Estimated by a model fitted to DFT

formula	symmetry	case	theory	result
alpha-Al2O3	-	complex of a gallium dopant on an aluminum site and a tungsten dopant on an aluminum site	ML-predicted HSE06 hybrid DFT	E_bind for (Ga_{Al}-W_{Al}) (q = +2) from Ga_{Al} (q = 0) + W_{Al} (q = +2) (positive if bound) -0.03 eV
beta-Ga2O3	C2/m	Ba on Ga's site next to interstitial C	ML-estimated HSE06 hybrid DFT	E_bind for (Ba_{Ga}-C_{i}) (q = +1) from Ba_{Ga} (q = -1) + C_{i} (q = +2) (positive if bound) 1.23 eV